Surrogate-model predictions for real and hypothetical materials (not first-principles results):

[ML-r2SCAN] Ca2Rh3P3 [P4/m, no. 83]: plasmonic quality −ε1/ε2 at 633 nm = 0.08